Machine-learning estimates, not calculations

## wurtzite AlN, first-neighbour pair formed by Fe at an interstitial site and Y occupying one Al site
ML-predicted HSE06 results
binding energy of the complex formed via Y_Al(0) + Fe_i(+3) → Y_Al–Fe_i(+3): 0.35 eV